crystalline Zr3WC4 on a SiO2 substrate; ML-DFT (r2SCAN) (remark: a learned potential made the glass); unrelaxed work of separation 1.04 J/m²
AlY on amorphous HfO2; ML-DFT (r2SCAN) (remark: a learned potential made the glass); unrelaxed work of separation 3.04 J/m²